# Neural-network predictions for materials that may not exist (not first-principles results)

ML-r²SCAN+rVV10 with HSE06 band edges run on monolayer PtSe2 on Cr(110) (remark: this method failed a lab check) finished: n-type barrier height = 1.24 eV
ML-r²SCAN+rVV10 with HSE06 band edges run on Ag (100)/1L-antimonene (remark: this method failed a lab check) finished: n-type barrier height = 0.64 eV
ML-r²SCAN+rVV10 with HSE06 band edges run on monolayer MoSSe (Se side down) on CoSi2(111) (remark: this method failed a lab check) finished: n-type barrier height = 1.41 eV
ML-r²SCAN+rVV10 with HSE06 band edges run on Cu₃Au (111)/1L-h-BN (remark: this method failed a lab check) finished: n-type barrier height = 3.27 eV
ML-r²SCAN+rVV10 with HSE06 band edges run on Rh (111)/1L-BiOCl (remark: this method failed a lab check) finished: n-type barrier height = -0.11 eV
ML-r²SCAN+rVV10 with HSE06 band edges run on monolayer GaTe on Bi(01-12) (remark: this method failed a lab check) finished: n-type barrier height = 0.59 eV
ML-r²SCAN+rVV10 with HSE06 band edges run on monolayer SnO on Td-MoTe2 (remark: this method failed a lab check) finished: n-type barrier height = 2.51 eV
ML-r²SCAN+rVV10 with HSE06 band edges run on TiTe₂/1L-BiOI (remark: this method failed a lab check) finished: n-type barrier height = 0.18 eV
ML-r²SCAN+rVV10 with HSE06 band edges run on Pt (110)/1L-MoSe₂ (remark: this method failed a lab check) finished: n-type barrier height = 0.94 eV
ML-r²SCAN+rVV10 with HSE06 band edges run on Cr (100)/1L-MoS₂ (remark: this method failed a lab check) finished: n-type barrier height = 0.99 eV
ML-r²SCAN+rVV10 with HSE06 band edges run on TiSe₂/1L-SnSe (remark: this method failed a lab check) finished: n-type barrier height = 1.54 eV
ML-r²SCAN+rVV10 with HSE06 band edges run on Y (101̄0)/1L-PtSe₂ (remark: this method failed a lab check) finished: n-type barrier height = 1.47 eV